ML estimates for known or invented materials

When P63/mmc Ti2AlC(0001) on R-3 Y6WO12(11-20) is calculated with ML-r2SCAN+rVV10 with HSE06 band edges (remark: this method failed a lab check), the electron barrier is 0.4 eV.